# Properties predicted by machine learning for known or invented materials

formula  functional  remark  ΦBn [eV]
Nb2C (011)/K3P (10-11)  ML-r2SCAN+rVV10 with HSE06 band edges  this method failed a lab check  -0.33